## rhombohedral CuInO<sub>2</sub> (01-12)/cubic RbCl (100)
ML-r2SCAN+rVV10 with HSE06 band edges results
VBO (film − the substrate): 2.69 eV

## Rb<sub>9</sub>Tl<sub>6</sub>Ga<sub>2</sub>F<sub>22</sub> in C2/c, monoclinic
ML-DFT-r2SCAN results
conduction-band effective mass: 6.0 m₀